Estimated by a model fitted to DFT

alpha-tin monoxide (P4/nmm), vanadium at an interstitial site next to antisite O on the Sn sublattice by ML-estimated HSE06 -> association energy (positive = bound) for O_Sn^× + vanadium_i^••• ⇌ (O_Sn–vanadium_i)^••• 1.39 eV
wurtzite beryllium oxide (P6_3mc), O vacancy next to Fe incorporated on the Be sublattice by ML-estimated HSE06 -> association energy (positive = bound) for Fe_Be′′ + V_O′′ ⇌ (Fe_Be–V_O)′′′′ 2.14 eV
HZO (HfZrO4) (Pc), O vacancy next to Sr incorporated on the Zr sublattice, long-range-ordered alloy by surrogate HSE06 -> association energy (positive = bound) for Sr_Zr^× + V_O^•• ⇌ (Sr_Zr–V_O)^•• 1.08 eV
monoclinic hafnia (P2_1/c), N at an interstitial site next to K at an interstitial site by estimated HSE06 (remark: shallow levels aren't counted) -> E_c − ε(0/2-) 2.24 eV
wurtzite zinc oxide, diffusion of O-site Br via O vacancies, charge state +1 by ML-estimated r2SCAN -> migration barrier 2.72 eV
Al2O3 (R-3c), I migration by the interstitial mechanism, corundum, charge +1 by ML-r2SCAN -> migration barrier 1.56 eV
monoclinic zirconium dioxide (P2_1/c), interstitial O next to B incorporated on the Zr sublattice by ML-estimated HSE06 -> association energy (positive = bound) for B_Zr′ + O_i′′ ⇌ (B_Zr–O_i)′′′ 0.41 eV
2H-MoS2 (P63/mmc), Li on Mo's site next to interstitial Co by ML-predicted HSE06 (remark: shallow levels aren't counted) -> ε(-/2-) − E_v 0.64 eV
β-silicon nitride, Na at an interstitial site next to K at an interstitial site by ML-predicted HSE06 -> association energy (positive = bound) for K_i^• + Na_i^• ⇌ (K_i–Na_i)^•• -0.43 eV
alpha-gallium nitride, O at an interstitial site next to Ge incorporated on the Ga sublattice by ML-HSE06 (remark: shallow levels aren't counted) -> ε(+/-) − E_v 2.19 eV
w-aluminum nitride, Fe at an interstitial site next to the N vacancy by ML-estimated HSE06 (remark: shallow levels aren't counted) -> ε(4+/3+) − E_v 0.01 eV
β-Ga2O3 (C2/m), Cd on Ga's site next to Fe on Ga's site by ML-HSE06 (remark: shallow levels aren't counted) -> ε(0/-) − E_v 1.28 eV
sphalerite-type cadmium telluride, Br incorporated on the Te sublattice next to As incorporated on the Te sublattice by ML-estimated HSE06 -> association energy (positive = bound) for As_Te^• + Br_Te^• ⇌ (As_Te–Br_Te)^•• 0.04 eV
α-quartz GeO2 (P3121), Mg on Ge's site next to interstitial F by ML-HSE06 -> association energy (positive = bound) for Mg_Ge′ + F_i′ ⇌ (Mg_Ge–F_i)′′ 0.28 eV
anatase titanium dioxide, diffusion of Ti-site Lu via Ti vacancies, charge state -5 by ML-predicted r2SCAN -> migration barrier 2.39 eV
rock salt titanium nitride, diffusion of N-site Re via N vacancies by ML-predicted r2SCAN -> migration barrier 4.16 eV